ML-r2SCAN meta-GGA predicts that melt-quenched amorphous aluminum boron oxynitride (B/(Al+B) = 0.43, N/(N+O) = 0.21) (remark: a learned potential made the glass) has a static dielectric constant of 7.0.